| Compound | Symmetry | System | Theory | Remark | Result |
|---|---|---|---|---|---|
| LiSe3W | P-3m1, no. 164 | - | ML-r2SCAN+rVV10 | - | formation energy -0.72 eV atom⁻¹ |
| amorphous Zr66Lu18Ti10Si6 oxide | - | - | ML-r²SCAN | a learned potential made the glass | static relative permittivity 20.7 |
| lead diiodide (PbI2) | P-3m1, no. 164 | (12-33) face | ML-r2SCAN+rVV10 | - | E_surf 0.21 J/m² |
| calcium metaantimonate (CaSb2O6) | P-31m, no. 162 | - | ML-r²SCAN | without LO-TO splitting | highest Γ-point phonon frequency 676 cm-1 |
| amorphous (MgO)0.34(ZnO)0.29(SnO2)0.23(TeO2)0.14 | - | - | ML-r2SCAN+rVV10 | a learned potential made the glass | density ρ 5.24 g/cm3 |
| titanium monosilicide (TiSi) | Pnma, no. 62 | - | ML-PBEsol with spin–orbit coupling | - | electrical resistivity at 300 K 21.5 μΩ·cm |
| WSSe monolayer (S side down)/TiC(100) interface | - | - | ML-r2SCAN+rVV10 with HSE06 band edges | this method failed a lab check | ΦBn 0.58 eV |
| SrPd2S4 | P21/m | Sr and Pd on each other's sites, charge: 0 | ML-r²SCAN | - | antisite pair formation energy (nearby sites) 2.62 eV |
| In0.3125Al0.6875P/Ge on Ge(110) | - | - | ML-HSE06 with spin–orbit coupling | this method failed a lab check | electron barrier from In0.3125Al0.6875P into Ge -0.03 eV |
| Ga7Ir15Os3Si21W28 | I4/mmm, no. 139 | - | ML-r²SCAN | - | estimated bandgap energy 0.00 eV |
| Na2NiTiO4 | P-1 | - | ML-r2SCAN+U | - | bulk modulus B 125 GPa |
| Ga9Ir2Sr | P6/mmm, no. 191 | - | ML-r²SCAN | - | formation energy -0.45 eV atom⁻¹ |
| Sc5Si3/4H-SiC(000-1) interface | - | - | ML-r2SCAN with HSE06 band edges | this method failed a lab check | ΦBn 1.21 eV |
| indium(III) phosphide (InP) | P63mc, no. 186 | Sn-on-In substitution | an ML model of the study of a defect (r2SCAN, against HSE06's band edges) | further charges may be stable | defect formation enthalpy at mid-gap EF under the growth conditions most favourable to the defect -0.04 eV |
| B2H2O5Sr | P31m, no. 157 | - | ML-r²SCAN | - | G 57 GPa |
| Ra4SeS3 | Cmmm | - | ML-r2SCAN+rVV10 | without LO-TO splitting | highest Γ-point phonon frequency 195 cm-1 |
| InxAl1−xAs (x = 0.3125)/InxAl1−xAs (x = 0.1875) heterojunction on GaAs(001) | - | - | ML-HSE06 with spin–orbit coupling | this method failed a lab check | electron barrier from In0.3125Al0.6875As into In0.1875Al0.8125As -0.06 eV |
| FGdMoO3 | P21/c, no. 14 | - | ML-r2SCAN+U | - | G 71 GPa |
| O3SbV | Pnma, no. 62 | - | ML-r²SCAN | - | electrical resistivity at 300 K 62 μΩ·cm |
| CaF6Mg2 | Immm, no. 71 | (110) face, from the bulk band edges | ML-r²SCAN | - | ionization energy 9.20 eV |
| Rb2BaSn2O6 | I4/mmm | - | ML-HSE | - | ε_inf 3.46 |
| PbHf0.25Sn0.75O3/LaScO3 on LaGaO3(001) | - | - | an ML model of a dielectric-dependent hybrid with spin–orbit coupling | this method failed a lab check | hole barrier from PbHf0.25Sn0.75O3 into LaScO3 0.57 eV |
| BeCl2GeSe2 | I-42d, no. 122 | - | ML-r²SCAN | - | formation energy -0.92 eV atom⁻¹ |
| TaSi2/3C-SiC(110) interface | - | - | ML-r2SCAN with HSE06 band edges | this method failed a lab check | ΦBn 0.53 eV |